Values estimated by a neural network for real and hypothetical materials.

When monoclinic Ge4SbAsTe2 (space group #10) is calculated with ML-r²SCAN+rVV10, the predicted bandgap is 0.00 eV.
We ran ML-r²SCAN on trigonal TbZrPd6 (space group #157) and found that its ρ(300 K) is 11.3 micro-ohm cm.
When the (001) facet of triclinic Ti3S4 (space group #2) is calculated with ML-r²SCAN, the E_vac − EF is 3.79 eV.
We ran ML-r²SCAN+rVV10 on Ir(001)/rock salt-type LiCl(001) (remark: this method failed a lab check) and found that its ideal work of separation (W_sep) is 0.58 J m⁻².
When amorphous yttrium silicon tantalum oxynitride (Y0.42Si0.38Ta0.2O1.066N0.549) is calculated with an ML model of a learned potential, the density is 5.20 g/cc.
When Cr(110) on BP(110) (zinc blende structure) is calculated with ML-r²SCAN+rVV10 with HSE06 band edges, the Schottky barrier to the conduction band is 1.21 eV.
We ran ML-HSE06 on the (01-12) surface of Sr3MgTa2O9 (space group P-3m1) (from the bulk band edges) and found that its ionization potential (IP) is 6.65 eV.
When Ia-3 Tm2O3(110) on Fd-3m ZnCr2O4(110), fit 2 is calculated with ML-r²SCAN+rVV10 (remark: this method failed a lab check), the separation work is 2.34 J m⁻².
We ran ML-r²SCAN+rVV10 on a-Y0.48Zr0.27Al0.25Ox (remark: a learned potential made the glass) and found that its density is 4.85 g/cc.
We ran ML-r²SCAN+rVV10 on Ag and La on each other's sites in Cs2AgLaCl6 (space group I4/mmm) (charge: 0) and found that its formation energy of a close antisite pair is 1.05 eV.
When β-AlIn0.5Ga0.5O3/β-Al1.5In0.5O3 on β-Ga2O3(010) is calculated with an ML model of a dielectric-dependent hybrid + SOC (remark: this method failed a lab check), the conduction band offset ΔEc (positive if lower in β-AlIn0.5Ga0.5O3) is 0.80 eV.
When the (100) facet of monoclinic Rb2Ba3Ta2P10O34 (space group #14) (from the bulk band edges) is calculated with ML-r²SCAN, the ionization potential (IP) is 6.98 eV.
When a crystalline NbTiN2 electrode on a-HfO2, with 2 O/nm² at the interface is calculated with ML-r²SCAN (remark: a learned potential made the glass), the rigid work of separation is 3.52 J m⁻².
We ran ML-r²SCAN on orthorhombic Zn9Ru2Pt9 (space group #25) and found that its shear modulus μ is 73 GPa.
When a neutral silicon-site vacancy (VSi) in tetragonal Mg16Sn15SiP32 (space group #82) (in the silicon-rich limit) is calculated with ML-r²SCAN+rVV10, the formation energy is 2.68 eV.
When Cu(001)/Mg-terminated cubic perovskite-type KMgF3(001) is calculated with ML-r²SCAN+rVV10 with HSE06 band edges, the Schottky barrier to the conduction band is 4.51 eV.